Learned estimates of DFT results (not first-principles results)

Within ML-r2SCAN, LiSr2ReO6 (space group Fm-3m) is found to have a hole mass of 2.33 m_e.
Within ML-r2SCAN+U+rVV10, FrScH6 (space group C2/c) is found to have a hole mass of 1.67 m_e.
Au2HgGeS4 (space group Pc) was studied in ML-HSE06 with spin-orbit coupling where it matters, averaged at 300 K, over all directions, where its mean hole mass in HSE06 equals 0.93 mₑ.
MnSb(PO4)2 (space group C2) was studied in ML-r2SCAN, where its hole mass equals 4.3 m_e.